These calculated values have been blurred a little, so none is exact

[approximate HSE06] trigonal La2O3 [P-3m1], migration of the Zr interstitial, hexagonal, q=+2, unpaired electrons: 2: migration barrier (within the (0 0 1) plane) = 2.43 eV
[approximate HSE06] monoclinic O2Zr [P21/c], migration of the N_O–V_O pair, monoclinic, q=-1: migration barrier (along [0 1 0]) = 3.24 eV
[approximate HSE06] GeO2 [P42/mnm], vanadium migration by the interstitial mechanism, rutile, charge +2, unpaired electrons: 3: migration barrier (along [0 0 1]) = 1.14 eV
[approximate r2SCAN] cubic AsB [F-43m], migration of the Au interstitial, zinc-blende, q=-1: migration barrier (within the (1 1 -1) plane) = 1.22 eV
[approximate r2SCAN] cubic CTa [Fm-3m], migration of the Al_Ta–V_Ta pair, rock-salt (remark: The lowest form has the vacancy as far from the guest as the definition allows, so they may repel, and be kept together only by the definition): migration barrier (in all three dimensions) = 5.28 eV
[approximate r2SCAN] orthorhombic N2OSi2 [Cmc21], migration of the Fe interstitial, orthorhombic, q=0, unpaired electrons: 2: migration barrier (along [0 0 1]) = 0.05 eV
[approximate r2SCAN] Si3N4 [P63/m], Au migration by the interstitial mechanism, β-phase, charge +1: migration barrier (along [0 0 1]) = 0.05 eV
[approximate r2SCAN] Ga2O3 [C2/m], La migration by the interstitial mechanism, β-phase, charge +3 (remark: r2SCAN's barrier changed by +0.32 eV from the smaller supercell to the larger, so it may not be converged in the cell's size; In r2SCAN a form with the displaced host atom further from the guest, or the host further rearranged, lies up to 0.8 eV below the lowest compact form; The r2SCAN search in 90 sites also met a path whose top is at only about 1.1 eV): migration barrier (along [0 1 0]) = 1.93 eV
[approximate r2SCAN] InGaAs2 [P-4m2], B migration by the interstitial mechanism, ordered zinc-blende, charge +1: migration barrier (within the (0 0 1) plane) = 0.82 eV